# Properties predicted by machine learning for real and hypothetical materials

YAu/AlSb (001) metal-semiconductor junction by ML-r²SCAN with HSE06 band edges (remark: this method failed a lab check) -> Schottky barrier Φ_n 0.61 eV
Mg5Ga2/Si (110) metal-semiconductor junction, with interfacial B by ML-r²SCAN with HSE06 band edges (remark: this method failed a lab check) -> Schottky barrier Φ_n 0.65 eV
Nb3Ga2 on Si(001) by ML-r²SCAN with HSE06 band edges (remark: this method failed a lab check) -> Schottky barrier Φ_n 0.33 eV
Co2Si/AlN (000-1) metal-semiconductor junction by ML-r²SCAN with HSE06 band edges (remark: this method failed a lab check) -> Schottky barrier Φ_n 2.87 eV
YH2/Si (111) metal-semiconductor junction, with interfacial Sc by ML-r²SCAN with HSE06 band edges (remark: this method failed a lab check) -> Schottky barrier Φ_n 0.21 eV
Zr2Ni/F-terminated diamond (001) metal-semiconductor junction by ML-r²SCAN with HSE06 band edges (remark: this method failed a lab check) -> Schottky barrier Φ_n 0.45 eV
ZrW2 on GaAs(110) by ML-r²SCAN with HSE06 band edges (remark: this method failed a lab check) -> Schottky barrier Φ_n 0.45 eV
NbGa3/Ge (110) metal-semiconductor junction by ML-r²SCAN with HSE06 band edges (remark: this method failed a lab check) -> Schottky barrier Φ_n 0.55 eV
YSb/SiGe (001) metal-semiconductor junction by ML-r²SCAN with HSE06 band edges (remark: this method failed a lab check) -> Schottky barrier Φ_n 0.46 eV
YB12 on CdS(10-10) by ML-r²SCAN with HSE06 band edges (remark: this method failed a lab check) -> Schottky barrier Φ_n 0.03 eV
Fe3Si/Ge (110) metal-semiconductor junction by ML-r²SCAN with HSE06 band edges (remark: this method failed a lab check) -> Schottky barrier Φ_n 0.47 eV
YPd3 on ZnO(000-1) by ML-r²SCAN with HSE06 band edges (remark: this method failed a lab check) -> Schottky barrier Φ_n 0.00 eV
TaNi2/SiGe (110) metal-semiconductor junction by ML-r²SCAN with HSE06 band edges (remark: this method failed a lab check) -> Schottky barrier Φ_n 0.65 eV
Ni4B3 on AlN(10-10) by ML-r²SCAN with HSE06 band edges (remark: this method failed a lab check) -> Schottky barrier Φ_n 2.63 eV
ScSi/β-Ga2O3 (001) metal-semiconductor junction by ML-r²SCAN with HSE06 band edges (remark: this method failed a lab check) -> Schottky barrier Φ_n -0.10 eV
ZrGa2/4H-SiC (000-1) metal-semiconductor junction by ML-r²SCAN with HSE06 band edges (remark: this method failed a lab check) -> Schottky barrier Φ_n 1.55 eV
Ti2Cu3/InGaAs2 (110) metal-semiconductor junction by ML-r²SCAN with HSE06 band edges (remark: this method failed a lab check) -> Schottky barrier Φ_n -0.20 eV
FeNi/ZnO (10-10) metal-semiconductor junction by ML-r²SCAN with HSE06 band edges (remark: this method failed a lab check) -> Schottky barrier Φ_n 0.11 eV
ScPd on β-Ga2O3(010) by ML-r²SCAN with HSE06 band edges (remark: this method failed a lab check) -> Schottky barrier Φ_n 0.07 eV
PdCu3/3C-SiC (110) metal-semiconductor junction by ML-r²SCAN with HSE06 band edges (remark: this method failed a lab check) -> Schottky barrier Φ_n 0.65 eV
Hf2Ga/GaN (10-10) metal-semiconductor junction by ML-r²SCAN with HSE06 band edges (remark: this method failed a lab check) -> Schottky barrier Φ_n 0.60 eV
ZrGe2 on H-terminated diamond(111) by ML-r²SCAN with HSE06 band edges (remark: this method failed a lab check) -> Schottky barrier Φ_n 4.39 eV
K/4H-SiC (0001) metal-semiconductor junction by ML-r²SCAN with HSE06 band edges (remark: this method failed a lab check) -> Schottky barrier Φ_n 0.94 eV
LaH2 on GaSb(110) by ML-r²SCAN with HSE06 band edges (remark: this method failed a lab check) -> Schottky barrier Φ_n 0.21 eV
ZrVSi/Ge (111) metal-semiconductor junction by ML-r²SCAN with HSE06 band edges (remark: this method failed a lab check) -> Schottky barrier Φ_n 0.48 eV
PdCoO2/Si (110) metal-semiconductor junction, with interfacial Ga by ML-r²SCAN with HSE06 band edges (remark: this method failed a lab check) -> Schottky barrier Φ_n 0.28 eV
NiSb/GaSb (001) metal-semiconductor junction by ML-r²SCAN with HSE06 band edges (remark: this method failed a lab check) -> Schottky barrier Φ_n 0.43 eV
TaIr on Ge(111) by ML-r²SCAN with HSE06 band edges (remark: this method failed a lab check) -> Schottky barrier Φ_n 0.58 eV
YRh/diamond (001) metal-semiconductor junction by ML-r²SCAN with HSE06 band edges (remark: this method failed a lab check) -> Schottky barrier Φ_n 4.45 eV
ErH2/Si (111) metal-semiconductor junction by ML-r²SCAN with HSE06 band edges (remark: this method failed a lab check; 4f levels left out) -> Schottky barrier Φ_n 0.22 eV
PdBi2/3C-SiC (001) metal-semiconductor junction by ML-r²SCAN with HSE06 band edges (remark: this method failed a lab check) -> Schottky barrier Φ_n 0.65 eV
PdGa/SiGe (001) metal-semiconductor junction by ML-r²SCAN with HSE06 band edges (remark: this method failed a lab check) -> Schottky barrier Φ_n 0.78 eV